Task: estimate the ML-r²SCAN result for MgZnPd5Au3 (space group Pm).
Answer: ε″ (interband, 0.5 eV) 48

Task: estimate the ML-r²SCAN result for orthorhombic RbMn$_{3}$Zn$_{11}$In (space group Immm, #71).
Answer: ε″ (interband, 0.5 eV) 86

Task: estimate the ML-r²SCAN result for tetragonal LaNi$_{2}$SnRh (space group P4/nmm, #129).
Answer: ε″ (interband, 0.5 eV) 69

Q: What does ML-r²SCAN give for monoclinic Ca$_{2}$MgGa$_{3}$IrRh (space group P2$_{1}$/m, #11)?
A: The ε″ (interband, 0.5 eV) is 65.

Task: estimate the ML-r2SCAN+rVV10 result for monoclinic CaInGa$_{3}$ (space group P2$_{1}$/m, #11).
Answer: ε″ (interband, 0.5 eV) 70

Task: estimate the ML-r²SCAN result for tetragonal Ca$_{3}$SiAg$_{12}$ (space group P4/mmm, #123).
Answer: ε″ (interband, 0.5 eV) 90

Task: estimate the ML-r²SCAN result for tetragonal PdAuZr$_{2}$ (space group I$\bar{4}$m2, #119).
Answer: ε″ (interband, 0.5 eV) 69

Task: estimate the ML-r²SCAN result for ScMn8Nb4Si13C3 (space group Ibam).
Answer: ε″ (interband, 0.5 eV) 48

Q: What does ML-r²SCAN give for hexagonal Ti$_{3}$Ga$_{2}$Sn$_{4}$Pd$_{12}$ (space group P6/mmm, #191)?
A: The ε″ (interband, 0.5 eV) is 64.

Task: estimate the ML-r²SCAN result for cubic YTiCuSn (space group F$\bar{4}$3m, #216).
Answer: ε″ (interband, 0.5 eV) 33

Q: What does ML-r²SCAN give for tetragonal TiWMoCo (space group I422, #97)?
A: The ε″ (interband, 0.5 eV) is 75.

Q: What does ML-r²SCAN give for monoclinic Nb$_{3}$Ag$_{5}$ (space group C2/m, #12)?
A: The ε″ (interband, 0.5 eV) is 78.

Task: estimate the ML-r²SCAN result for tetragonal Sr$_{2}$ZnPt$_{7}$ (space group P$\bar{4}$m2, #115).
Answer: ε″ (interband, 0.5 eV) 63

Q: What does ML-r²SCAN give for CaZr4MnO4 (space group R-3m)?
A: The ε″ (interband, 0.5 eV) is 27.

Task: estimate the ML-r²SCAN result for orthorhombic Y$_{2}$NiPdGa$_{4}$ (space group Amm2, #38).
Answer: ε″ (interband, 0.5 eV) 39

Task: estimate the ML-r²SCAN result for tetragonal Sc$_{3}$MnIr$_{2}$ (space group P4/mmm, #123).
Answer: ε″ (interband, 0.5 eV) 66